These calculated values have been blurred a little, so none is exact.

Going by approximate HSE, the trap depth Ec − Et (+3/+2) for the (Zr_Al + La_Al) complex in sapphire (Al2O3) should be 7.5 eV.
The approximate HSE metastable trap depth Ec − Et (-2/-3) for the (V_O + C_O) complex in ferroelectric orthorhombic HfO2 is about 0.03 eV.
For a system consisting of migration of the Co interstitial in Ga1 P1 (1+ charge state, unpaired electrons: 2), the approximate HSE 3D migration energy barrier Em is 0.68 eV.
The approximate r²SCAN migration barrier in the (0 0 1) plane for migration of the C interstitial in tetragonal SnO (P4/nmm, 2- charge state) (remark: In r2SCAN a form with the displaced host atom further from the guest, or the host further rearranged, lies up to 0.8 eV below the lowest compact form) is 1.4 eV.
The short answer is that the approximate r²SCAN trap level Et − Ev (-2/-3) for the (V_C + Be_C) complex in diamond (C) (remark: Be_C–v_C(-3) may not be converged) is 4.5 eV.
Approximate r2SCAN+rVV10 with HSE06 band edges puts the VBO (HfS2 − HfSSe) for a HfSSe/HfS2 van der Waals heterostructure (remark: this method failed a lab check: barrier for holes) at about -0.44 eV.
When P on C's site next to a vacancy of C in 4H-SiC (P63mc) is treated with approximate HSE, the binding energy Eb (energy cost of separating the pair) for Fermi energy at the valence band edge is -0.3 eV.
The predicted ΦBp for a film of MoNi3 on Ge(111) (remark: this method failed its lab check), using approximate r2SCAN with HSE06 band edges, is about 0.20 eV.
If you need the migration barrier in the (0 0 1) plane for migration of the H interstitial in Al1 N1 (1+ charge state), approximate HSE gives 1.0 eV.
[approximate r2SCAN+rVV10 with HSE06 band edges] The CBO (BiAlO3 − Ga2AsP) for the R3c BiAlO3(11-20)/P-4m2 Ga2AsP(112) [zincblende (110)] heterointerface is about -0.4 eV.
The approximate HSE functional places the metastable trap depth Ec − Et (+1/0) for the (Te_P + O_P) complex in Ga1 P1 (remark: the host may rearrange around O_P–Te_P(0)) at about 2.0 eV.
The energy of the substitutional solute deep inside the Si region, relative to the primary interface site obtained with approximate r²SCAN for bismuth occupying Ge or Si lattice sites at the interface of Si0.5Ge0.5 on (111)-oriented silicon (sheet concentration of 1.95×10¹⁴ atoms/cm²) (remark: the alloy is an ordered stand-in) is 0.00 eV.
